Estimates, from a fitted model

Table. ML-estimated mean atomic volume [Å³].
SrSc2Fe2O7 | 11.81
Na4Fe3F10 | 12.35
Nb3Cr0.7P0.3 | 16.56
Sm7TaSe8O4 [#55] | 21.6
BaH2NFO3 | 12.63
Rb5Nb2S4Cl9 | 28.6
Ca5P4H10O20 | 10.50
CaLiSb | 24.5
Tb0.94Ta0.06N | 14.75
ScSiAgO4 | 12.09
Nd3Ni29Si4B10 | 10.93
CaZrMo3O12 | 15.82
PrCsSe2O8 | 16.50
Rb2SbBr3F2 | 29.6
Ca4Cu6O19Sr4Tl3 | 13.09
C8H7PO2Ru | 11.61
RbAg2P3Se6 | 25.8
Ba2GeTe2S2 | 31.7
H4MgO5Se [#14] | 10.09
Cs4ZrGe2F16 | 18.82
VBiTe2O8 | 14.10
KRb6SbO6 | 22.0
ScH2O2F | 10.67
LiBiTe2 | 28.9